Q: What does ML-r²SCAN+rVV10 give for the (100) face of Mg₃CdO₄ (space group P4̄3m) (from the bulk band edges)?
A: The ionization energy is 5.51 eV.

Q: What does ML-HSE give for the (100) face of OsBiSe (space group P2₁/c) (from the bulk band edges)?
A: The ionization energy is 4.92 eV.

Task: estimate the ML-r²SCAN+rVV10 result for the (111) face of KAgPuS₃ (space group Cmcm) (from the bulk band edges).
Answer: ionization energy 4.95 eV

Task: estimate the ML-r²SCAN result for the (010) surface of Nb2Se5 (space group C2/c) (from the bulk band edges).
Answer: ionization energy 5.38 eV

Task: estimate the ML-HSE result for the (011̄2) face of CaSnF₆ (space group R3̄) (from the bulk band edges).
Answer: ionization energy 11.62 eV

Task: estimate the ML-HSE result for the (101̄) face of KO₃ (space group P2₁/c) (from the bulk band edges).
Answer: ionization energy 6.30 eV

Q: What does ML-HSE give for the (112̄0) face of MnTe (space group R3m) (from the bulk band edges)?
A: The ionization energy is 5.68 eV.

Task: estimate the ML-HSE result for the (010) face of Sr₂LaSbO₆ (space group P2₁/c) (from the bulk band edges).
Answer: ionization energy 6.69 eV

Task: estimate the ML-HSE result for the (213̄4) face of La₃ScO₆ (space group R3̄) (from the bulk band edges).
Answer: ionization energy 5.29 eV

Q: What does ML-r²SCAN give for the (31-1) surface of Ba2Ta2O7 (space group C2/m) (from the bulk band edges)?
A: The ionization energy is 6.59 eV.

Task: estimate the ML-r²SCAN result for the (101̄) face of BaCuBS₃ (space group C2/m) (from the bulk band edges).
Answer: ionization energy 4.54 eV

Q: What does ML-HSE give for the (213̄0) face of CaGaO₃ (space group P6₃) (from the bulk band edges)?
A: The ionization energy is 6.93 eV.

Q: What does ML-r²SCAN+rVV10 give for the (100) surface of CaAl2O4 (space group P21/c) (from the bulk band edges)?
A: The ionization energy is 6.57 eV.

Q: What does ML-r²SCAN+U give for the (201) surface of CdCuAu4F16 (space group P-1) (from the bulk band edges)?
A: The ionization energy is 8.65 eV.

Task: estimate the ML-HSE result for the (010) face of AgUO₂(NO₃) (space group Pbcn) (from the bulk band edges).
Answer: ionization energy 7.56 eV

Q: What does ML-r²SCAN+rVV10 give for the (10-2) surface of Sc3Si4BiS14 (space group P21) (from the bulk band edges)?
A: The ionization energy is 6.75 eV.

Task: estimate the ML-r²SCAN result for the (001) face of LiSb₃O₈ (space group P2₁/c) (from the bulk band edges).
Answer: ionization energy 8.31 eV

Q: What does ML-HSE give for the (110) surface of Fe4B6O13 (space group I-42m) (from the bulk band edges)?
A: The ionization energy is 6.26 eV.

Task: estimate the ML-HSE result for the (011̄) face of CoV₂O₆ (space group P1̄) (from the bulk band edges).
Answer: ionization energy 8.38 eV

Q: What does ML-r²SCAN give for the (110) surface of LaFeW2O8 (space group P-1) (from the bulk band edges)?
A: The ionization energy is 4.46 eV.

Q: What does ML-HSE give for the (011) face of RbLi₃GeO₄ (space group P1̄) (from the bulk band edges)?
A: The ionization energy is 5.33 eV.

Q: What does ML-HSE give for the (210) face of Sr₆ZrO₈ (space group Fm3̄m) (from the bulk band edges)?
A: The ionization energy is 5.05 eV.

Task: estimate the ML-r²SCAN result for the (10-10) surface of BaLuSi4N7 (space group P63mc) (from the bulk band edges).
Answer: ionization energy 4.87 eV

Q: What does ML-HSE give for the (114) surface of Sr4As2O (space group I4/mmm) (from the bulk band edges)?
A: The ionization energy is 2.85 eV.